Output of a DFT surrogate for materials that may not exist (not simulated directly):

HgTe2Zn (space group Pmn21); ML-r2SCAN and r2SCAN+rVV10; electronic part of the relative permittivity (εel) 10.3
SrHfN2 (space group P1); ML-r2SCAN meta-GGA; electronic part of the relative permittivity (εel) 5.98
GaNbF6 (space group R-3); ML-HSE06 hybrid DFT; electronic part of the relative permittivity (εel) 2.44
Br6K2Pu (space group P-1); ML-HSE06 hybrid DFT; electronic part of the relative permittivity (εel) 3.27
Gd5InO8 (space group I-4); ML-r2SCAN meta-GGA; electronic part of the relative permittivity (εel) 5.19
Sc2Te3 (space group Fddd); ML-r2SCAN meta-GGA; electronic part of the relative permittivity at the r²SCAN level 11.6
Ca2GeO4 (space group Cmc21); ML-r2SCAN0; electronic part of the relative permittivity (εel) 3.31
BaCuFSe (space group P4/nmm); ML-r2SCAN meta-GGA; electronic part of the relative permittivity (εel) 5.46
As2CuIn3Se2 (space group P-4m2); ML-HSE06 hybrid DFT; electronic part of the relative permittivity (εel) 10.2
Bi3Hf2Nb3O18Ti (space group C2/c); ML-HSE06, on the structure from r2SCAN+U; electronic part of the relative permittivity (εel) 5.34
Mn2ScTaO6 (space group C2221); ML-r2SCAN meta-GGA; electronic part of the relative permittivity (εel) 4.88
CaMo3O14P2 (space group P21/m); ML-HSE06 hybrid DFT; electronic part of the relative permittivity (εel) 3.68
Fe20O32Ti (space group R32); ML-HSE06 hybrid DFT; electronic part of the relative permittivity (εel) 5.47
BaMn6O14Sr (space group Pmmn); ML-HSE06, on the structure from r2SCAN+U; electronic part of the relative permittivity (εel) 4.96
CCoNa3O7P (space group P21/m); ML-r2SCAN+U and HSE06; electronic part of the relative permittivity (εel) 2.46
KNpO6V (space group P1); ML-HSE06 hybrid DFT; electronic part of the relative permittivity (εel) 3.44